Task: estimate the ML-r2SCAN+rVV10 result for Ba3(BiO3)P (space group No. 194).
Answer: bulk modulus B 48 GPa

Task: estimate the ML-r²SCAN result for Ni2CdP (space group No. 62).
Answer: formation energy from the elements -0.3 eV per atom

Task: estimate the ML-r²SCAN result for LiSr2YZr2Ge2O12 (space group No. 77).
Answer: formation energy from the elements -3.0 eV per atom

Task: estimate the ML-r²SCAN result for La8Mn3Ag4Pd7Au6 (space group No. 12).
Answer: bulk modulus B 85 GPa

Task: estimate the ML-HSE06 result for Li on Cd's site in Cd3ZnTe4 (space group I-42m) (remark: further charges may be stable).
Answer: (0/1-) acceptor level above the valence band 0.0 eV

Q: What does ML-r2SCAN with hybrid band edges give for a Zr0.2Ge0.8O2/GaN stack (remark: a learned potential made the glass; this method failed a lab check)?
A: The conduction band offset ΔEc (positive if lower in the semiconductor) is 1.3 eV.

Task: estimate the ML-r²SCAN result for In0.15Ge0.11Te0.44S0.3 glass (remark: a learned potential made the glass).
Answer: static dielectric constant 22

Task: estimate the ML-r²SCAN result for LaVO4 (space group Cmcm) (remark: without LO-TO splitting).
Answer: maximum zone-center phonon frequency (no LO-TO splitting) 927 1/cm